Output of a DFT surrogate for real and hypothetical materials (not simulated directly).

1. 1L-MoS2/V(110) interface: ML-r²SCAN+rVV10 with HSE06 band edges (remark: this method failed a lab check) barrier height ΦBn 0.90 eV